Estimated by a model fitted to DFT

With ML-predicted HSE, we obtain for Al on Si's site next to Bi on C's site in 4H-SiC (space group P63mc) a complex binding energy (positive if bound) for Al(Si)′ + Bi(C)•• ⇌ (Al(Si)–Bi(C))• of 1.49 eV. With surrogate HSE, we obtain for the (Feᵢ + Hf(Al)) complex in theta-Al₂O₃ a complex binding energy (positive if bound) for Hf(Al)• + Feᵢ• ⇌ (Hf(Al)–Feᵢ)•• of -0.45 eV.